Properties predicted by machine learning for materials that may not exist (not simulated directly):

At the ML-r²SCAN with HSE06 band edges level, a B-site vacancy in rhombohedral Cd₃(BO₃)₂ in R3̄c (remark: further charges may be stable) shows a (0/1-) defect level above the top of the valence band of 2.16 eV.